{"formula": "a-Ge–Si–Te–S (22 at.% Ge, 30 at.% Si, 35 at.% Te and 13 at.% S)", "xc": "ML-r2SCAN+rVV10", "remark": "a learned potential made the glass", "density [g/cm^3]": 4.15}